Output of a DFT surrogate for materials that may not exist.

We ran ML-HSE06+SOC on the InxAl1−xP (x = 0.6875)/In0.25Al0.6875Ga0.0625As0.5625Sb0.4375 interface on a (001) In0.25Al0.75As substrate (remark: this method failed a lab check) and found that its valence band offset ΔE_v (positive if lower in the second layer) is -0.9 eV.